ML estimates (not first-principles results).

[ML-r2SCAN and r2SCAN+rVV10] Ba7Sr12CaZn4S24 (space group C2/m): αe = 85 Å³ per formula unit
[ML-HSE06] Mn2AuTaO6 (space group P1): αe = 18.0 Å³ per formula unit
[ML-r2SCAN and r2SCAN+rVV10] Mg3VSe4 (space group Pm-3m): αe = 24.3 Å³ per formula unit
[ML-HSE06] Nd2SOF2 (space group P4/nmm): αe = 11.7 Å³ per formula unit
[ML-HSE06] RbVO(PO4) (space group P212121): αe = 10.1 Å³ per formula unit
[ML-r2SCAN+U and PBEsol+U] spiroffite (Mn2Te3O8): αe = 25.3 Å³ per formula unit
[ML-r²SCAN] SrTi(AsS4)2 (space group P2): αe = 45.0 Å³ per formula unit
[ML-r2SCAN and r2SCAN+rVV10] Mg2In2Te5 (space group P-3m1): αe = 49.2 Å³ per formula unit
[ML-r²SCAN] Pb2Nb2O7 (space group C2/m): αe = 23.3 Å³ per formula unit
[ML-r2SCAN and r2SCAN+rVV10] ScIn3S6 (space group P21/m): αe = 37.1 Å³ per formula unit
[ML-r²SCAN] BaSnGe3O9 (space group I41/amd): αe = 20.5 Å³ per formula unit
[ML-HSE06] MgYAgSe3 (space group Cmcm): αe = 21.5 Å³ per formula unit
[ML-r2SCAN+U and HSE06] Ga(SeO4)F (space group C2/c): αe = 7.8 Å³ per formula unit
[ML-r²SCAN] Sc3NdO6 (space group Cmc21): αe = 15.8 Å³ per formula unit
[ML-HSE06] Ti5F7 (space group P-1): αe = 24.4 Å³ per formula unit
[ML-HSE06] Be2Zn3Cu6O11 (space group I41/amd): αe = 26.6 Å³ per formula unit
[ML-HSE06] Ag2ZrF6 (space group P-3m1): αe = 10.7 Å³ per formula unit
[ML-HSE06] Fr4Sr10Cu3Bi2Sb5 (space group Cmcm): αe = 85 Å³ per formula unit
[ML-HSE06] Y4MgFe3O12 (space group P-1): αe = 31.7 Å³ per formula unit
[ML-r2SCAN and r2SCAN+rVV10] K2S (space group Fm-3m): αe = 9.1 Å³ per formula unit
[ML-r²SCAN] Lu2(PtN2)3 (space group R-3c): αe = 25.7 Å³ per formula unit
[ML-r²SCAN] Y3CrO6 (space group R-3): αe = 16.1 Å³ per formula unit
[ML-HSE06] KHg2Br5 (space group P-1): αe = 29.7 Å³ per formula unit
[ML-HSE06] CuSi2(PO4)2 (space group P-1): αe = 13.9 Å³ per formula unit